Surrogate-model predictions

| crystal | method | remark | W_sep [J m-2] |
|---|---|---|---|
| GeSb2Te4(0001) with a Nb2AlC(0001) overlayer | surrogate r²SCAN+rVV10 | this method failed a lab check: work of separation | 2.42 |
| NdN(100) with a Cu2ZnSnS4(001) overlayer | surrogate r²SCAN+rVV10 | - | 1.53 |
| TiGa3(001) with an YGe(001) overlayer | surrogate r²SCAN+rVV10 | - | 2.09 |
| C2/m Nb6C5(11-1) on Fm-3m TaN(100) | surrogate r²SCAN+rVV10 | - | 3.43 |
| rhombohedral LaAlO3(01-12) with an Ir3Si(001) overlayer | surrogate r²SCAN+rVV10 | this method failed a lab check: work of separation | 1.77 |
| GaAs(100) with a NiMnSb(100) overlayer | surrogate r²SCAN+rVV10 | this method failed a lab check: work of separation | 2.57 |
| CuPN2(100) with a Be(0001) overlayer | surrogate r²SCAN+rVV10 | this method failed a lab check: work of separation | 2.5 |
| MgF2(100) with a Lu(0001) overlayer | surrogate r²SCAN+rVV10 | this method failed a lab check: work of separation | 1.17 |
| SiO2(110) (I-42d) with a Ta5B6(010) overlayer | surrogate r²SCAN+rVV10 | this method failed a lab check: work of separation | 1.96 |
| CuInTe2(001) with a BaAl2O4(0001) overlayer | surrogate r²SCAN+rVV10 | - | 0.47 |
| I4/mmm NbGa3(101) on P42/mnm Ti2N(210) | surrogate r²SCAN+rVV10 | - | 3.24 |
| Fd-3m HfW2(110) on Pm-3m TmTl(100) | surrogate r²SCAN+rVV10 | - | 3.55 |